Estimates for ideal, clean interfaces

{"formula": "Pm-3m MgAg(100) on Pm-3m YB6(110)", "xc": "estimated r2SCAN+rVV10", "work of separation [J/m²]": 2.22}